Rough figures, taken from calculations and perturbed at random

Formula	Symmetry	System	Functional	Remark	Result
yttrium oxide (Y2O3)	Ia-3	zirconium–vacancy pair moving on the yttrium sublattice, bixbyite, doubly negative	approximate r2SCAN	-	migration barrier in all three dimensions 3.22 eV
3C-silicon carbide	F-43m	boron substitutional on silicon adjacent to a phosphorus substitutional on silicon	approximate HSE06	-	pairing energy for neutral defects (isolated defects minus complex) 2.21 eV
cubic diamond (carbon)	-	substitutional phosphorus atom adjacent to interstitial carbon	approximate HSE06	-	pairing energy for P(C)^{1+} + C(i)^{1+} -> (P(C)-C(i))^{2+} (isolated defects minus complex) 0.04 eV
aluminum nitride (AlN)	-	oxygen substitutional on nitrogen adjacent to an oxygen substitutional on nitrogen	approximate HSE06	-	pairing energy for neutral defects (isolated defects minus complex) 1.33 eV
monoclinic zirconia	P21/c	silicon substitutional on zirconium adjacent to an yttrium substitutional on zirconium	approximate HSE06	the host may rearrange around Si_Zr–Y_Zr(+1)	(1+/0) thermodynamic transition level above the valence band edge 1.11 eV
low quartz (silica)	-	aluminum substitutional on silicon adjacent to a boron substitutional on silicon	approximate HSE06	the host may rearrange around Al_Si–B_Si(+1)	pairing energy for Al(Si)^{0} + B(Si)^{1+} -> (Al(Si)-B(Si))^{1+} (isolated defects minus complex) 1.17 eV
silicon (Si)	-	substitutional boron atom adjacent to cobalt at an interstitial site	approximate HSE06	-	pairing energy for neutral defects (isolated defects minus complex) 1.52 eV
molybdenum disulfide (MoS2)	P63/mmc	C(i) diffusion, bulk 2H, net charge 0	approximate r2SCAN	-	migration barrier within the (0 0 1) plane 2.05 eV
lithium tantalate (LiTaO3)	R3c	H(i) diffusion, rhombohedral, singly positive	approximate r2SCAN	-	E_m along [1 -1 -1] 0.77 eV
gallium arsenide (GaAs)	-	copper substitutional on gallium adjacent to antisite gallium on the arsenic sublattice	approximate HSE06	Cu_Ga–Ga_As can rearrange into a lower defect	pairing energy for Cu(Ga)^{1-} + Ga(As)^{1-} -> (Cu(Ga)-Ga(As))^{2-} (isolated defects minus complex) 1 eV
gallium nitride (GaN)	-	lithium substitutional on gallium adjacent to a magnesium substitutional on gallium	approximate HSE06	-	pairing energy for Fermi energy at mid-gap (isolated defects minus complex) -0.65 eV
hafnium silicate (HfSiO4)	I41/amd	oxygen vacancy defect adjacent to hydrogen at an interstitial site	approximate HSE06	the atom fills the vacancy	pairing energy for Vac(O)^{0} + H(i)^{1+} -> (Vac(O)-H(i))^{1+} (isolated defects minus complex) 2.18 eV
ordered Hf0.5Zr0.5O2	Pc	nitrogen substitutional on oxygen adjacent to a titanium substitutional on hafnium, ordered arrangement of the alloy atoms	approximate HSE06	-	(1+/1-) thermodynamic transition level above the valence band edge 2.45 eV
disilicon dinitride oxide (Si2N2O)	Cmc21	antisite oxygen on the nitrogen sublattice adjacent to antisite oxygen on the nitrogen sublattice	approximate HSE06	the host may rearrange around O_N–O_N(0)	pairing energy for O(N)^{1-} + O(N)^{1+} -> (O(N)-O(N))^{0} (isolated defects minus complex) 2.18 eV
monoclinic hafnium oxide	-	sulfur substitutional on oxygen adjacent to a sulfur substitutional on oxygen	approximate HSE06	a level of S_O–S_O may be missing	pairing energy for Fermi energy at the conduction band edge (isolated defects minus complex) 0.3 eV
Sc2O3	Ia-3	Zr migration by the vacancy mechanism, bixbyite, on Sc's site, paired with a vacancy of Sc, charge -2	approximate r2SCAN	-	migration barrier in all three dimensions 2.95 eV
zinc-blende Si0.5Ge0.5	-	phosphorus substitutional on silicon adjacent to a silicon vacancy defect, ordered arrangement of the alloy atoms	approximate HSE06	P_Si–v_Si(-1) can rearrange into a lower defect; P_Si–v_Si can rearrange into a lower defect	(0/1-) thermodynamic transition level above the valence band edge 0.49 eV
tin dioxide (SnO2)	P42/mnm	magnesium–vacancy pair moving on the tin sublattice, rutile, net charge -6	approximate r2SCAN	r2SCAN's barrier changed by -0.51 eV from the smaller supercell to the larger, so it may not be converged in the cell's size; The guest and the vacancy have formal charges of one sign, so they may repel, and be kept together only by the definition; In r2SCAN a form with the empty site further from the guest, or the host further rearranged, lies up to 1.0 eV below the lowest compact form; In r2SCAN, at the lowest form, a mostly filled level lies 0.35 eV above the host's conduction edge, so with that method's gap the defect may not hold this charge there	migration barrier in all three dimensions 2.21 eV
α-alumina	-	carbon substitutional on oxygen adjacent to a carbon substitutional on oxygen	approximate HSE06	C_O–C_O(+8) may not be converged; the host may rearrange around C_O–C_O(+8); C_O(+4) may not be converged; a level of C_O–C_O may be missing	pairing energy for C(O)^{4+} + C(O)^{4+} -> (C(O)-C(O))^{8+} (isolated defects minus complex) -1.75 eV
hexagonal germanium dioxide	-	aluminum substitutional on germanium adjacent to an oxygen vacancy defect	approximate HSE06	-	pairing energy for neutral defects (isolated defects minus complex) 1.93 eV
boron arsenide (BAs)	F-43m	Hf(i) diffusion, zinc-blende, net charge 0	approximate r2SCAN	-	migration barrier in all three dimensions 2.58 eV
YAG (Y3Al5O12)	Ia-3d	Ta(i) diffusion, garnet, doubly positive, unpaired electrons: 1	approximate r2SCAN	By the program's test, r2SCAN's top is a crossing of two electronic states, and not a smooth saddle	migration barrier in all three dimensions 1.74 eV
aluminum arsenide (AlAs)	-	magnesium–vacancy pair moving on the aluminum sublattice, net charge -4	approximate r2SCAN	The guest and the vacancy have formal charges of one sign, so they may repel, and be kept together only by the definition; In r2SCAN a form with the empty site further from the guest, or the host further rearranged, lies up to 0.3 eV below the lowest compact form; The r2SCAN search in 216 sites also met a path whose top is at only about 1.5 eV	migration barrier in all three dimensions 1.9 eV
c-boron nitride	-	carbon substitutional on boron adjacent to an oxygen substitutional on nitrogen	approximate HSE06	-	(0/1-) thermodynamic transition level above the valence band edge 5.93 eV